Machine-learning estimates for materials that may not exist (not simulated directly).

Calculations on a-Zn₄₂.₉W₂.₄Ga₁.₉O₅₂.₈ with ML-r²SCAN (remark: a learned potential made the glass) yield a static relative permittivity εr of 13. Calculations on O migration by the vacancy mechanism in BaHfWO6 [Pc] (charge: -2, path: the easiest) with ML-r²SCAN on a learned potential's paths yield a migration barrier of 0.8 eV. Calculations on the (102) surface plane of PbIn₂Te₂Se₂ [#66] with ML-r²SCAN+rVV10 yield a γ_surf of 0.3 J m-2. With ML-r²SCAN+rVV10, we obtain for Al₇Ge₂P₇ [#160] a hole effective mass of 0.5 m₀.